Learned estimates of DFT results for known or invented materials:

We ran ML-DFT-HSE06 on Ga4MgP4S [Cm] and found that its formation energy is -0.7 eV/atom.